Estimated by a model fitted to DFT

TiAl(101) with a Nd(0001) overlayer was studied in ML-estimated r2SCAN+rVV10, where its work of separation equals 2.65 J/m².

Fm-3m Fe3Al(110) on Pmmn CuTe(001) was studied in ML-estimated r2SCAN+rVV10, where its work of separation equals 1.32 J/m².